Surrogate-model predictions

## SrGa4(112)/CdSiAs2(101) junction
estimated r2SCAN+rVV10 results
remark: this method failed a lab check: work of separation
work of separation: 0.92 J/m²

## Amm2 BaTiO3(100) on P4/nmm BiOCl(001)
estimated r2SCAN+rVV10 results
work of separation: 0.58 J/m²

## TaN(11-20) [P-6m2]/Ni(110) junction
estimated r2SCAN+rVV10 results
work of separation: 3.61 J/m²

## Zr(0001)/CuAu(101) junction
estimated r2SCAN+rVV10 results
work of separation: 3.68 J/m²

## R-3m Bi3Se4(0001) on Cmce Bi2TeO6(010)
estimated r2SCAN+rVV10 results
remark: this method failed a lab check: work of separation
work of separation: 0.32 J/m²

## P63/mmc Hf2S(0001) on P63/mcm Mn5Ge3(10-10)
estimated r2SCAN+rVV10 results
work of separation: 3.54 J/m²

## HfH2(101)/Ti3Al(0001) junction
estimated r2SCAN+rVV10 results
work of separation: 3.42 J/m²

## Co2Si(001)/ThSe(100) junction
estimated r2SCAN+rVV10 results
work of separation: 2.66 J/m²

## NdCd(111)/Nb4AlC3(0001) junction
estimated r2SCAN+rVV10 results
work of separation: 3.06 J/m²

## V3B4(001)/TiRe(100) junction
estimated r2SCAN+rVV10 results
work of separation: 8.85 J/m²

## SrNb2O6(010)/KBr(110) junction
estimated r2SCAN+rVV10 results
work of separation: 0.54 J/m²

## Hf5Si3(0001)/TiW(111) [bcc (111)] junction
estimated r2SCAN+rVV10 results
work of separation: 5.15 J/m²

## R-3c Ni3C(10-14) on Fm-3m ZrN(100)
estimated r2SCAN+rVV10 results
work of separation: 3.39 J/m²

## Pm-3m HfRu(100) on P6/mmm BaAg5(10-10)
estimated r2SCAN+rVV10 results
work of separation: 2.81 J/m²

## P63/mmc NiAs(10-10) on F-43m GaSb(100)
estimated r2SCAN+rVV10 results
remark: this method failed a lab check: work of separation
work of separation: 0.91 J/m²

## Yb(110)/Hf5Si3(0001) junction
estimated r2SCAN+rVV10 results
work of separation: 2.01 J/m²

## monoclinic MoO2(10-1)/NiTiO3(0001) junction
estimated r2SCAN+rVV10 results
remark: this method failed a lab check: work of separation
work of separation: 0.92 J/m²

## Tl2PtCl6(111)/LaOF(101) junction
estimated r2SCAN+rVV10 results
work of separation: 0.54 J/m²

## Nb4O5(201)/CdBr2(0001) [4H polytype] junction
estimated r2SCAN+rVV10 results
remark: this method failed a lab check: work of separation
work of separation: 0.45 J/m²

## Ta(110)/Mo5Si3(100) junction
estimated r2SCAN+rVV10 results
work of separation: 4.75 J/m²

## P63/mmc TaS2(0001) on P63/mcm Y5Si3(10-10)
estimated r2SCAN+rVV10 results
work of separation: 2.78 J/m²

## Fdd2 PtF4(010) on Pm-3m SrMnO3(111)
estimated r2SCAN+rVV10 results
work of separation: 2.27 J/m²

## LuIr2(111)/SrMg(111) junction
estimated r2SCAN+rVV10 results
work of separation: 2.87 J/m²

## LaTe(100)/SmRh(110) junction
estimated r2SCAN+rVV10 results
work of separation: 1.47 J/m²